# Predictions of a model fitted to DFT

When the NbF4 bilayer is calculated with ML-r2SCAN+rVV10 (remark: this method failed a lab check), the work of separation is 0.43 J/m².